Estimates only: a machine-learned model predicted what each named method would give, and no value below is a calculation or measurement. Some random noise has been added.

Our ML-predicted HSE estimate of the complex binding energy (neutral pair from neutral constituents, positive means attraction) for a defect pair of the Ru interstitial and Al-site Be in corundum (Al$_{2}$O$_{3}$) is 6.8 eV.
In the case of the interface between Mg(0001) and MoB2(10-14) (rhombohedral MoB2 type) containing oxygen at 1.08 monolayer coverage (remark: this method has passed no lab check, and failed one on pairs that react), the work of separation (relaxed separated slabs minus the joined interface, per unit area, with the impurity on its preferred side) from ML-predicted r2SCAN+rVV10 is 1.0 J m⁻².
Question: For a substitutional boron impurity adjacent to a substitutional molybdenum impurity in diamond (C), what is the complex binding energy (energy released on pairing) for neutral defects in ML-predicted HSE? Answer: about 1.4 eV.
Within ML-predicted r²SCAN, the interface segregation energy (referenced to the dopant inside the semiconductor, negative if the best interface site attracts it) for the YPt2/Si(110) interface with one boron atom in place of a host Si atom (remark: an idealized interface) comes to about -0.5 eV.
We consider the defect in diamond-cubic Ge (Fd-3m) made by adding an interstitial platinum atom to a vacancy with three Si on neighbouring lattice sites, for which the ML-predicted HSE attachment energy (one extra neutral interstitial joining a neutral cluster, positive if bound) is 5.2 eV.
With the ML-predicted HSE functional, the binding energy (positive if they attract) (between neutral defects) for interstitial Cu next to interstitial W in cubic Y2O3 (Ia-3) works out to 0.3 eV.
The E$_{b}$ (neutral pair from neutral constituents, isolated defects minus complex) that ML-predicted HSE assigns to the (Pt$_{i}$–Al$_{i}$) defect complex in rhombohedral LaAlO$_{3}$ is 1.2 eV.
For reference, the ML-predicted HSE pair binding energy (positive = bound) for neutral pair from neutral constituents for the Ba_Si–F_i center in diamond cubic elemental silicon (Fd-3m) is 2.25 eV.
Our ML-predicted HSE estimate of the pairing energy (neutral defects, energy released on pairing) for P on Si's site next to interstitial Nb in zinc-blende SiGe (F-43m, an ordered alloy) is 0.67 eV.
According to ML-predicted r²SCAN, the interface segregation energy for the C_i defect at the Ge(110) face beneath a layer of Ru (remark: an idealized interface) equals -3.2 eV.
With ML-predicted r²SCAN, the impurity-modified work of separation for Ta(110) on MoN(10-10) (δ-MoN type) with 7.8 atoms/nm² of carbon where the two meet (remark: not checked against measurements) is 1.88 J m⁻².
Entry for Ag(111) on LaOBr(001) (matlockite type) with a sheet density of 3.5e14 chlorine atoms per cm² where the two meet (remark: not checked against measurements): ML-predicted r²SCAN relaxed separation energy per unit area = 0.16 J m⁻².
Density functional theory with ML-predicted r²SCAN puts the film-substrate work of separation (including relaxation, with the impurity remaining on the surface where it is more stable) for Pt(001) on LiCl(001) (rock salt type) with boron at 2.9 atoms per nm² trapped beneath the film (remark: not checked against measurements) at about 0.1 J m⁻².
ML-predicted r2SCAN+rVV10 puts the relaxed adhesion energy (work per area to split the interface, minimized over which surface keeps the impurity) for Pt(001) deposited over nitrogen impurities at 1.0e15 cm⁻² on TiSi2(001) (C54 structure) (remark: this method has passed no lab check, and failed one on pairs that react) at about 2.72 J m⁻².
